Machine-learning estimates for known or invented materials.

## FrSbCo₂ (C2/c, no. 15)
ML-r2SCAN+rVV10 results
formation energy: 0.00 eV atom⁻¹

## Ca3Pd3Zn (C2/m), (113) surface
ML-r2SCAN meta-GGA results
surface energy per unit area: 0.84 J m-2

## LaScO₃/SrHfO₃ heterojunction, strained to SrTiO₃ (001)
an ML model of a dielectric-dependent hybrid with spin–orbit coupling results
remark: this method failed a lab check
CBM of SrHfO₃ relative to LaScO₃: -0.43 eV

## YZn4Ir4Pt4 (P1)
ML-r2SCAN meta-GGA results
predicted bandgap energy: 0.00 eV

## Ba₄Li₂Al₆GeRh (F4̄3m, no. 216)
ML-r2SCAN meta-GGA results
predicted bandgap energy: 0.00 eV

## Ca3InAs3 (Pnma), As on In's site, in the growth that favours it most
ML-r2SCAN+rVV10 with HSE06 band edges results
remark: further charges may be stable
formation energy with the Fermi level at midgap: 1.42 eV

## YbAgGe (P-62m)
ML-r2SCAN meta-GGA results
free-carrier plasma frequency: 2.46 eV

## NiAu₈O₂ (C2/m, no. 12)
ML-r2SCAN meta-GGA results
free-carrier plasma frequency: 3.81 eV